Surrogate-model predictions

ML-estimated HSE06 predicts that a S_O substitution next to an extra, interstitial nitrogen atom in β-Ga2O3 has a complex binding energy, S_O(+2) + N_i(+1) → S_O–N_i(+3) of 0.53 eV.
ML-HSE06 gives the 1NN complex of a single Fe interstitial with the Si interstitial in diamond cubic Si a binding energy (positive if they attract) (Fe_i(+1) + Si_i(0) → Fe_i–Si_i(+1)) of 1.25 eV.
ML-predicted HSE06 gives substitutional W on the Ga site as a nearest neighbour of an extra C atom between lattice sites in In0.5Ga0.5As, with In and Ga in alternate (001) planes (the real alloy is mostly random) a binding energy for all-neutral constituents of 0.61 eV.
ML-estimated HSE06 predicts that the K_B-Mo_B pair in BN in F-43m has a binding energy (positive if they attract) (K_B(0) + Mo_B(+2) → K_B–Mo_B(+2)) of 2.09 eV.
ML-estimated r2SCAN gives Cr on interstitial sites [+1] in HfO2 in P21/c (monoclinic) a migration barrier of 2.9 eV.
ML-HSE06 gives Sn occupying one Ge site in the first coordination shell of the Pd-on-Ge substitution in α-Ge (remark: shallow levels aren't counted) a ε(0/-1) above the valence band maximum of 0.46 eV.
estimated HSE06 gives the Al_Ga-Ga_Zn complex in InGaZnO4 in P2/m (an ordered alloy) a binding energy (positive if they attract) (between neutral defects) of 0.02 eV.
ML-r2SCAN predicts that the Fe interstitial carrying total charge +3 in MgO in Fm-3m (rock-salt) has a migration energy of 0.77 eV.